To the reader: each result here is what a machine-learned model estimates the named functional would give, not a calculation or measurement. Some random noise has been added.

As for amorphous In0.8Nb0.2O1.7 on Si(001) with one magnesium atom in place of a host Si atom at the interface (remark: an idealized interface; a learned potential made the glass), the energy of segregation (dopant at the optimal interface site minus dopant in the semiconductor) with ML-r2SCAN comes out at -0.8 eV.
ML-r2SCAN segregation energy per dopant atom for a single tantalum interstitial at the BeAu (relaxed from COD 1510595)/Si(111) interface (remark: an idealized interface): -2.13 eV.
The value we adopt for the ML-r2SCAN segregation energy (dopant energy at the best interface site minus that inside the semiconductor) of the nitrogen interstitial at the buried interface of PtIn2-covered Si(001) (remark: an idealized interface) is -2.6 eV.
Applied to a single silver interstitial located at the Ge(111)/Bi (arsenic type) boundary (remark: an idealized interface), ML-r2SCAN gives the interfacial segregation energy as -1.4 eV.
When an interface between NiGa (CsCl type) and Si(001) containing an extra aluminum atom between lattice sites (remark: an idealized interface) is treated with ML-r2SCAN, the segregation energy per dopant atom is -2.42 eV.
For one oxygen atom in an interstitial position at the boundary between Si(001) and a film of amorphous TiO2 (remark: an idealized interface; a learned potential made the glass), the segregation energy (negative when the best interface site is more stable than a site inside the semiconductor) at the ML-r2SCAN level of theory is -1.34 eV.
Applied to an interstitial oxygen atom located at the Si(001)/NbGe2 boundary (remark: an idealized interface), ML-r2SCAN gives the dopant segregation energy (positive if the dopant prefers the semiconductor interior to every interface site) as -0.75 eV.
Q: What is the ML-r2SCAN segregation energy (energy change on moving the dopant from inside the semiconductor to its most stable interface site) for sulfur at a site normally held by Ge at the interface between amorphous Al0.8Y0.2O1.5 and Ge(001) (remark: an idealized interface; a learned potential made the glass)? A: -1.53 eV.
The value we adopt for the ML-r2SCAN dopant segregation energy (best interface site relative to the semiconductor interior, negative if the interface is preferred) of an interface between Ca5Ge3 (relaxed from COD 1525750) and Si(110) containing one boron atom in place of a host Si atom (remark: an idealized interface) is -0.5 eV.
Note that the ML-r2SCAN interfacial dopant segregation energy for the YS/Si(111) interface with one tellurium atom in place of a host Si atom (remark: an idealized interface) is -1.87 eV.
In the case of an extra molybdenum atom between lattice sites at an interface site in the Ca5Ge3 (relaxed from COD 1525750)/Si(001) stack (remark: an idealized interface), the segregation energy (energy change on moving the dopant from inside the semiconductor to its most stable interface site) from ML-r2SCAN is -1.44 eV.
